Ag3Sn/3C-SiC (110) interface / ML-r²SCAN / interfacial energy σ: 2.28 J/m^2
Hf in Ag at 400 K / ML-r²SCAN / segregation free energy at grain boundaries (ΔF_seg): -0.13 eV